- magnesium chromate (Cm): ML-DFT-r2SCAN effective mass of holes 4.5 m0
- Sr2CrN3 (strontium chromium nitride) (P-1), S substituting for N: ML-r²SCAN with HSE06 band edges (remark: further charges may be stable) trap level Et − Ev (0/+) 1.01 eV
- (Ti,Tc)Ox-inserted amorphous SiO2/HfO2 (inserted cations: 75% Ti, 25% Tc): ML-DFT-r2SCAN (remark: a learned potential made the glass; this method failed a lab check; the HfO2 is largely crystalline) threshold voltage shift -0.243 V
- Ga2GeSi2Te3 (P-3m1): ML-r²SCAN+rVV10 G 21.4 GPa
- CaNbAuF11 (calcium niobium gold fluoride) (R3m): ML-DFT-HSE06 predicted energy gap 2.52 eV
- LaRh6Si4 (lanthanum rhodium silicide) (P-6m2): ML-DFT-r2SCAN Drude plasma energy ħΩ_p 3.20 eV
- DyAgSe2 (dysprosium silver selenide) (P2_12_12_1): ML-r²SCANh static εr 16.0
- Li2GeFe13Se16 (I-42m): ML-DFT-r2SCAN G 14.7 GPa
- BaHgSnS4 (P21/c), (10-2) surface: ML-r²SCAN+rVV10 surface formation energy 0.44 J/m2
- Fe2P3S (Pm), (0 1 0) face: ML-r²SCAN+rVV10 work function Φ 5.04 eV
- Y0.7Ca0.3O1.35 gate dielectric on GaN: ML-r²SCAN with hybrid band edges (remark: a learned potential made the glass; this method failed a lab check) conduction-edge offset (Y0.7Ca0.3O1.35 minus GaN) 1.36 eV
- Ti-Rh-Pd-In compound TiRhPdIn (I-4m2): ML-DFT-r2SCAN K0 177 GPa
- amorphous Ta–Hf–Ba–O (18.4 at.% Ta, 10 at.% Hf, 2.8 at.% Ba and 68.8 at.% O): ML-r²SCAN+rVV10 (remark: a learned potential made the glass) ΔE_form -3.29 eV/atom
- Sn6H4CaRu2O4S3 (P2_12_12_1): ML-r²SCAN+rVV10 effective mass of holes 2.32 m0
- Ni2ZrRuCl12 (nickel zirconium ruthenium chloride) (P312): ML-DFT-HSE06 predicted energy gap 1.77 eV
- barium calcium tungstate (I4/m): ML-r²SCAN+rVV10 me* 0.89 m0
- interface of Ba0.5Sr0.5HfO3 with LaSc0.25Y0.75O3, strained to BaSnO3 (001): an ML model of a dielectric-dependent hybrid + SOC (remark: this method failed a lab check) conduction band offset Ec(LaSc0.25Y0.75O3) − Ec(Ba0.5Sr0.5HfO3) 1.12 eV
- amorphous Ba27Te9Sn59S5: ML-DFT-r2SCAN (remark: a learned potential made the glass) static k value 24.2
- Ag12Hg2Te3S2O9 (P2/m): ML-r²SCAN+rVV10 orientation-averaged linear expansion coefficient α(300 K) 12.2 10⁻⁶/K
- interface of LaAl0.5Sc0.5O3 with PbZr0.5Sn0.5O3, strained to Ca0.5Pb0.5HfO3 (001): an ML model of a dielectric-dependent hybrid + SOC (remark: this method failed a lab check) conduction band offset Ec(PbZr0.5Sn0.5O3) − Ec(LaAl0.5Sc0.5O3) -2.22 eV
- Sr3Gd4O9 (R3): ML-DFT-r2SCAN K0 109 GPa
- amorphous Ta–Te–Zr–O (12.5 at.% Ta, 10.3 at.% Te, 8.4 at.% Zr and 68.8 at.% O): ML-r²SCAN+rVV10 (remark: a learned potential made the glass) modulus of elasticity 77 GPa
- CdTe/Hg0.5Mg0.5Se0.125Te0.875 on CdTe(110): ML-HSE06 + SOC (remark: this method failed a lab check) valence band offset Ev(CdTe) − Ev(Hg0.5Mg0.5Se0.125Te0.875) 0.09 eV
- Ag3NbS4 (silver niobium sulfide) (P-43m), W substituting for Nb: ML-DFT-HSE06 (remark: further charges may be stable) trap level Et − Ev (0/+) 1.23 eV